# Output of a DFT surrogate

With ML-r2SCAN+rVV10 with HSE06 band edges, we obtain for the Co (10-10)/1L PtSe₂ contact (remark: this method failed a lab check) an electron Schottky barrier of 1.10 eV. Calculations on the Sn (101)/1L Bi₂Te₃ contact with ML-r2SCAN+rVV10 with HSE06 band edges (remark: this method failed a lab check) yield an electron Schottky barrier of -0.65 eV. With ML-r2SCAN+rVV10 with HSE06 band edges, we obtain for the NbN (100)/1L MoSi₂N₄ contact (remark: this method failed a lab check) an electron Schottky barrier of -0.15 eV. With ML-r2SCAN+rVV10 with HSE06 band edges, we obtain for the IrTe₂/1L SnO contact (remark: this method failed a lab check) an electron Schottky barrier of 2.26 eV. Calculations on the Ti (0001)/1L SnS₂ contact with ML-r2SCAN+rVV10 with HSE06 band edges (remark: this method failed a lab check) yield an electron Schottky barrier of 1.11 eV. With ML-r2SCAN+rVV10 with HSE06 band edges, we obtain for monolayer SnSe on NiSi2(111) (remark: this method failed a lab check) an electron Schottky barrier of 0.82 eV. Calculations on the Fe (110)/1L antimonene contact with ML-r2SCAN+rVV10 with HSE06 band edges (remark: this method failed a lab check) yield an electron Schottky barrier of 0.81 eV. Calculations on the IrTe₂/1L MoTe₂ contact with ML-r2SCAN+rVV10 with HSE06 band edges (remark: this method failed a lab check) yield an electron Schottky barrier of 0.87 eV. With ML-r2SCAN+rVV10 with HSE06 band edges, we obtain for the PtTe/1L PtSe₂ contact (remark: this method failed a lab check) an electron Schottky barrier of 0.84 eV. Calculations on the Tl (0001)/1L BiOCl contact with ML-r2SCAN+rVV10 with HSE06 band edges (remark: this method failed a lab check) yield an electron Schottky barrier of -0.42 eV. Calculations on the MoSi₂ (110)/1L antimonene contact with ML-r2SCAN+rVV10 with HSE06 band edges (remark: this method failed a lab check) yield an electron Schottky barrier of 0.72 eV. With ML-r2SCAN+rVV10 with HSE06 band edges, we obtain for the VTe₂/1L PbI₂ contact (remark: this method failed a lab check) an electron Schottky barrier of 0.61 eV. Calculations on the Ir (100)/1L MoSe₂ contact with ML-r2SCAN+rVV10 with HSE06 band edges (remark: this method failed a lab check) yield an electron Schottky barrier of 0.93 eV. Calculations on the graphite/1L GeS contact with ML-r2SCAN+rVV10 with HSE06 band edges (remark: this method failed a lab check) yield an electron Schottky barrier of 1.55 eV. Calculations on monolayer PbI2 on HfN(100) with ML-r2SCAN+rVV10 with HSE06 band edges (remark: this method failed a lab check) yield an electron Schottky barrier of 0.51 eV. Calculations on the Nb₂CS₂/1L WSi₂N₄ contact with ML-r2SCAN+rVV10 with HSE06 band edges (remark: this method failed a lab check) yield an electron Schottky barrier of 2.37 eV. With ML-r2SCAN+rVV10 with HSE06 band edges, we obtain for monolayer Bi2Te3 on Zn(0001) (remark: this method failed a lab check) an electron Schottky barrier of -0.67 eV. Calculations on the Mo (110)/1L TiS₃ contact with ML-r2SCAN+rVV10 with HSE06 band edges (remark: this method failed a lab check) yield an electron Schottky barrier of -0.07 eV. With ML-r2SCAN+rVV10 with HSE06 band edges, we obtain for the IrTe₂/1L BiOBr contact (remark: this method failed a lab check) an electron Schottky barrier of 0.17 eV. With ML-r2SCAN+rVV10 with HSE06 band edges, we obtain for the Bi (0001)/1L HfS₂ contact (remark: this method failed a lab check) an electron Schottky barrier of 0.23 eV. Calculations on the In (001)/1L WS₂ contact with ML-r2SCAN+rVV10 with HSE06 band edges (remark: this method failed a lab check) yield an electron Schottky barrier of 0.48 eV. Calculations on the Au (100)/1L PbI₂ contact with ML-r2SCAN+rVV10 with HSE06 band edges (remark: this method failed a lab check) yield an electron Schottky barrier of 0.24 eV. Calculations on monolayer Bi2Se3 on VS2 with ML-r2SCAN+rVV10 with HSE06 band edges (remark: this method failed a lab check) yield an electron Schottky barrier of 0.09 eV. Calculations on the RuO₂ (110)/1L WSi₂N₄ contact with ML-r2SCAN+rVV10 with HSE06 band edges (remark: this method failed a lab check) yield an electron Schottky barrier of 2.06 eV. With ML-r2SCAN+rVV10 with HSE06 band edges, we obtain for monolayer MoTe2 on Au(110) (remark: this method failed a lab check) an electron Schottky barrier of 0.54 eV. With ML-r2SCAN+rVV10 with HSE06 band edges, we obtain for the Sn (101)/1L PtSe₂ contact (remark: this method failed a lab check) an electron Schottky barrier of 0.73 eV. Calculations on the HfSiS/1L Bi₂Te₃ contact with ML-r2SCAN+rVV10 with HSE06 band edges (remark: this method failed a lab check) yield an electron Schottky barrier of -0.31 eV. Calculations on monolayer Bi2Se3 on VN(100) with ML-r2SCAN+rVV10 with HSE06 band edges (remark: this method failed a lab check) yield an electron Schottky barrier of -0.87 eV. With ML-r2SCAN+rVV10 with HSE06 band edges, we obtain for monolayer PtS2 on PdTe2 (remark: this method failed a lab check) an electron Schottky barrier of 0.74 eV. With ML-r2SCAN+rVV10 with HSE06 band edges, we obtain for the VS₂/1L h-BN contact (remark: this method failed a lab check) an electron Schottky barrier of 3.99 eV. With ML-r2SCAN+rVV10 with HSE06 band edges, we obtain for monolayer α-In2Se3 (tetrahedral In down) on TiN(100) (remark: this method failed a lab check) an electron Schottky barrier of -0.11 eV. With ML-r2SCAN+rVV10 with HSE06 band edges, we obtain for the Ga (010)/1L α-In₂Se₃ (tetrahedral In down) contact (remark: this method failed a lab check) an electron Schottky barrier of 0.32 eV.